# Properties predicted by machine learning for real and hypothetical materials

When SrNiAs₂O₇ in P2₁/c, no. 14 is calculated with ML-r2SCAN+U, the electron effective mass is 0.49 m_e.
We ran ML-hybrid DFT (HSE06) on a (0001) slab of MgZn₂N₂ in P3̄m1, no. 164 (from the bulk band edges) and found that its ionization potential is 3.94 eV.
When Sb–Te–Se glass (3 at.% Sb, 23 at.% Te and 74 at.% Se) is calculated with ML-r2SCAN+D3 (remark: a learned potential made the glass), the predicted gap without tail states is 1.15 eV.
When LiZn₈GaSe₂S₈ in P1̄, no. 2 is calculated with ML-r2SCAN+rVV10, the bulk modulus is 67 GPa.
When Pa3̄ PtP₂(100) on F4̄3m BAs(110) is calculated with ML-r2SCAN+rVV10 (remark: this method failed a lab check), the work of separation is 1.89 J/m².
When MgNiSn3 in Cmmm is calculated with ML-DFT (PBEsol), the resistivity at 300 K is 24.3 μΩ cm.
When Y₆Mg₂Zn₂Pt₅Au₅ in P4/mmm, no. 123 is calculated with ML-r2SCAN, quasi-harmonic to first order, the mean linear thermal expansion at 300 K by r2SCAN is 14.5 10⁻⁶/K.
When substitutional Mg on the Al site in Ra₈Al₁₀O₅(BO₃)₁₂ in P1̄, no. 2 is calculated with ML-r2SCAN with HSE06 band edges (remark: further charges may be stable), the transition level above valence band (0/-1) is 1.84 eV.
We ran ML-DFT (r2SCAN) on In and Ta on each other's sites in InTa3O9 in P21/m (charge: 0) and found that its energy to exchange two nearby atoms is 1.61 eV.
We ran ML-DFT (r2SCAN) on AlTcO₄ in I4₁md, no. 109 and found that its formation energy is -2.28 eV/atom.
When LiMgSc₉V₂C₆N₂₀ in P2/m, no. 10 is calculated with ML-DFT (r2SCAN), the shear modulus is 57 GPa.
When interstitial H in RbLiMoO4 in Cc is calculated with ML-r2SCAN with HSE06 band edges (remark: further charges may be stable), the transition level above valence band (+1/0) is 4.08 eV.
When ordered Cs₂Te₀.₅Se₀.₅ in P4/mmm, no. 123 is calculated with ML-r2SCAN+rVV10, the electron effective mass is 0.37 m_e.
We ran ML-DFT (r2SCAN) on the Pb₃Tl–ZrO₂ interface (remark: a learned potential made the glass) and found that its unrelaxed work of separation is 0.26 J/m².
When ordered Sc₀.₅In₀.₅N in Pmc2₁, no. 26 is calculated with ML-DFT (r2SCAN) (remark: without LO-TO splitting), the highest zone-center phonon is 638 cm-1.
When the crystalline Zr₃HfN₄–HfO₂ interface, with 2 O/nm² at the interface is calculated with ML-DFT (r2SCAN) (remark: a learned potential made the glass; this method failed a lab check), the effective work function is 3.78 eV.